Estimates for ideal, clean interfaces

{"formula": "TmTl(111)/CaGe₂O₅(010) stack", "xc": "ML-r2SCAN+rVV10", "remark": "this method failed a lab check: work of separation", "ideal work of separation (W_sep) [J/m^2]": 2.13}